Formula	Symmetry	Functional	ε_2^inter(1.25 eV)
tetragonal ZrNi₂Mn₉	I4₁/amd, tetragonal	ML-DFT-r2SCAN	36
trigonal BaSrGa₂Ge₂	P3̄m1, trigonal	ML-DFT-r2SCAN	8
monoclinic Co₃RuPd₂	Pm, monoclinic	ML-DFT-r2SCAN	50
orthorhombic CaYCuAu	Amm2, orthorhombic	ML-DFT-r2SCAN	27